- cubic Si(100)/cubic perovskite SrMnO₃(110) interface: ML-r2SCAN+rVV10 with HSE06 band edges valence offset (film less substrate) 1.38 eV
- Fm-3m LiF(100) on P3221 SiO2(10-10): ML-r2SCAN+rVV10 with HSE06 band edges valence offset (film less substrate) -1.49 eV
- tetragonal MgF₂(110)/tetragonal Pb₂ZrTiO₆(110) [perovskite (100)] interface: ML-r2SCAN+rVV10 with HSE06 band edges valence offset (film less substrate) -3.90 eV
- F-43m CdTe(111)B on Fm-3m ZrO2(111): ML-r2SCAN+rVV10 with HSE06 band edges valence offset (film less substrate) 3.03 eV
- defect chalcopyrite ZnIn₂Se₄(100)/t-ZrO₂(100) interface: ML-r2SCAN+rVV10 with HSE06 band edges valence offset (film less substrate) 0.64 eV
- Fm-3m PbS(100) on F-43m GaAs(100): ML-r2SCAN+rVV10 with HSE06 band edges valence offset (film less substrate) -0.30 eV
- orthorhombic perovskite CaMnO₃(010)/tetragonal SnO₂(100) interface, coincidence cell 3: ML-r2SCAN+rVV10 with HSE06 band edges valence offset (film less substrate) 0.28 eV
- hexagonal WSe₂(0001)/monoclinic MnPS₃(001) interface: ML-r2SCAN+rVV10 with HSE06 band edges valence offset (film less substrate) 1.68 eV
- orthorhombic CdP₂(100)/hexagonal WSe₂(0001) interface: ML-r2SCAN+rVV10 with HSE06 band edges valence offset (film less substrate) 0.27 eV
- B3 AlSb(110)/rhombohedral SrCN₂(01-12) interface: ML-r2SCAN+rVV10 with HSE06 band edges valence offset (film less substrate) 2.39 eV
- rhombohedral Sr₃P₂O₈(0001)/cubic CaTe(100) interface, coincidence cell 2: ML-r2SCAN+rVV10 with HSE06 band edges valence offset (film less substrate) -2.88 eV
- rhombohedral GeTe(11-20)/tetragonal CdZnTe₂(001) [zincblende (100)] interface: ML-r2SCAN+rVV10 with HSE06 band edges valence offset (film less substrate) 0.31 eV